Machine-learning estimates, not calculations

| formula | space group | case | theory | remark | result |
|---|---|---|---|---|---|
| anatase TiO2 | - | 1NN complex of the Ni interstitial with the Zn_Ti substitutional defect | ML-HSE06 | shallow levels aren't counted | energy of the +3/+2 transition below the conduction band bottom 3.15 eV |
| 4H-SiC | - | aluminum on the silicon site next to a scandium atom occupying a carbon site | ML-HSE06 | shallow levels aren't counted | transition level below conduction band (+2/+1) 2.99 eV |
| rhombohedral LaAlO3 | - | interstitial Cr beside substitutional Si on the Al sublattice | ML-estimated HSE06 | shallow levels aren't counted | transition level below conduction band (+1/0) 0.4 eV |
| β-Ga2O3 | - | indium on the gallium site paired with interstitial nickel | ML-estimated HSE06 | shallow levels aren't counted | distance of the +2/+1 level below the conduction band 1.75 eV |
| HfO2 | Pca21 | F_O-La_Hf complex | ML-predicted HSE06 | shallow levels aren't counted | 0/-2 transition level relative to the CBM (downward) 0.59 eV |
| α-quartz SiO2 | P3221 | substitutional Na on the Si sublattice paired with Te at an O site | ML-predicted HSE06 | shallow levels aren't counted | ε(-1/-3) measured down from the conduction band edge 2.41 eV |
| diamond cubic Si | Fd-3m | Ag occupying one Si site as a nearest neighbour of Zn occupying one Si site | ML-HSE06 | shallow levels aren't counted | depth of the 0/-1 level below the CBM 0.72 eV |
| wurtzite GaN | - | Mo atom occupying a Ga site next to a Sc atom occupying a Ga site | ML-HSE06 | shallow levels aren't counted | transition level below conduction band (+3/+2) 2.39 eV |
| monoclinic ZrO2 | - | Li_Zr-Mo_Zr pair | surrogate HSE06 | shallow levels aren't counted | energy of the -1/-2 transition below the conduction band bottom 1.79 eV |
| zinc-blende GaAs | - | Fe_i interstitial beside boron on the gallium site | ML-predicted HSE06 | shallow levels aren't counted | distance of the +1/0 level below the conduction band 0.56 eV |
| CaF2 | Fm-3m | C on F's site next to Ti on Ca's site | ML-HSE06 | shallow levels aren't counted | distance of the +4/+3 level below the conduction band 6.08 eV |